Fm-3m CaS (100) on a C2/c Y2MoO6 (110) substrate; ML-r2SCAN+rVV10 (remark: this method failed a lab check); work of separation W_sep: 0.7 J/m^2
F-43m LuNiSb (110) on a Pa-3 SrN2O6 (110) substrate; ML-r2SCAN+rVV10 (remark: this method failed a lab check); work of separation W_sep: 1.5 J/m^2
Fm-3m Cs2SnCl6 (111) on a P63/mmc BaAgSb (0001) substrate; ML-r2SCAN+rVV10 (remark: this method failed a lab check); work of separation W_sep: 0.8 J/m^2
I4/mmm In (101) on a Pnma MoO3 (100) substrate; ML-r2SCAN+rVV10 (remark: this method failed a lab check); work of separation W_sep: 0.8 J/m^2
I4/mcm CuAl2 (211) on a Pmc21 InGaN2 (010) [wurtzite (10-10)] substrate; ML-r2SCAN+rVV10 (remark: this method failed a lab check); work of separation W_sep: 2.6 J/m^2
P63/mmc C (0001) on a P63mc CdS (10-10) substrate; ML-r2SCAN+rVV10 (remark: this method failed a lab check); work of separation W_sep: 0.3 J/m^2
Fm-3m TiN(100) on Fm-3m Co(110); ML-r2SCAN+rVV10 (remark: this method failed a lab check); work of separation W_sep: 2.5 J/m^2
F-43m CuI (110) on a Fm-3m ErAs (100) substrate; ML-r2SCAN+rVV10 (remark: this method failed a lab check); work of separation W_sep: 0.6 J/m^2
P63/mmc Tl (0001) on a P-1 Fe3Al2Si3 (001) substrate; ML-r2SCAN+rVV10 (remark: this method failed a lab check); work of separation W_sep: 1.8 J/m^2
P21/m Ir4Si5 (001) on a C2/m ZnV2O6 (10-1) substrate; ML-r2SCAN+rVV10 (remark: this method failed a lab check); work of separation W_sep: 1.9 J/m^2
Pm-3m CsPbBr3(110) on Fm-3m Co2MnGe(111); ML-r2SCAN+rVV10 (remark: this method failed a lab check); work of separation W_sep: 1.3 J/m^2
P-4m2 HgCdTe2 (100) [zincblende (110)] on a F-43m TbNiSb (110) substrate; ML-r2SCAN+rVV10 (remark: this method failed a lab check); work of separation W_sep: 1.5 J/m^2
P6/mmm YCu5 (0001) on a Fm-3m Ar (111) substrate; ML-r2SCAN+rVV10 (remark: this method failed a lab check); work of separation W_sep: 0.2 J/m^2
P213 ZrOS (100) on a R-3m NaHoS2 (0001) substrate; ML-r2SCAN+rVV10 (remark: this method failed a lab check); work of separation W_sep: 1.1 J/m^2
Pm-3m KMgH3 (110) on a Fm-3m MgO (100) substrate; ML-r2SCAN+rVV10 (remark: this method failed a lab check); work of separation W_sep: 0.5 J/m^2
Fm-3m Ni (100) on a P21/c Ba3P14 (010) substrate; ML-r2SCAN+rVV10 (remark: this method failed a lab check); work of separation W_sep: 2.6 J/m^2
Fm-3m ThGe (100) on a R-3 Y6WO12 (11-20) substrate; ML-r2SCAN+rVV10 (remark: this method failed a lab check); work of separation W_sep: 1.1 J/m^2
Fd-3m Si(110) on P-4m2 InGaAs2(100) [zincblende (110)]; ML-r2SCAN+rVV10 (remark: this method failed a lab check); work of separation W_sep: 2.1 J/m^2
Fd-3m LaRu2 (110) on a Pmc21 ScAlN2 (110) [wurtzite (10-10)] substrate; ML-r2SCAN+rVV10 (remark: this method failed a lab check); work of separation W_sep: 2.6 J/m^2
Fd-3m YRh2(111) on P63mc GaN(0001)A, fit 3; ML-r2SCAN+rVV10 (remark: this method failed a lab check); work of separation W_sep: 3.7 J/m^2
Pnnm FeP2 (101) on a P63/mmc Co (0001) substrate; ML-r2SCAN+rVV10 (remark: this method failed a lab check); work of separation W_sep: 3.9 J/m^2
P-3m1 La2O2Se(01-11) on P63/mmc Ho(10-10); ML-r2SCAN+rVV10 (remark: this method failed a lab check); work of separation W_sep: 1.4 J/m^2
P42/nmc HgI2(001) on Pm-3m YB6(110); ML-r2SCAN+rVV10 (remark: this method failed a lab check); work of separation W_sep: 0.8 J/m^2
Cmc21 Ag2GeS3 (100) on a P4/nmm LaSF (001) substrate; ML-r2SCAN+rVV10 (remark: this method failed a lab check); work of separation W_sep: 0.4 J/m^2